Rough figures, taken from calculations and perturbed at random

Q: What does approximate hybrid DFT (HSE06) give for a C–vacancy defect pair (C_Si–Vac_Si) in beta-SiC (remark: C_Si–v_Si can rearrange into a lower defect; v_Si can rearrange into a lower defect)?
A: The binding energy (positive if they attract) (C_Si(0) + v_Si(0) → C_Si–v_Si(0)) is 0.76 eV.

Q: What does approximate hybrid DFT (HSE06) give for a Sn–Li defect pair (Sn_Hf–Liᵢ) in monoclinic HfO₂?
A: The binding energy (positive if they attract) (Sn_Hf(0) + Li_i(+1) → Sn_Hf–Li_i(+1)) is -0.19 eV.

Q: What does approximate hybrid DFT (HSE06) give for Li on Ga's site next to interstitial Be in wurtzite GaN (P63mc) (remark: Li_Ga–Be_i can rearrange into a lower defect)?
A: The binding energy (positive if they attract) (Li_Ga(-1) + Be_i(+2) → Li_Ga–Be_i(+1)) is 3.08 eV.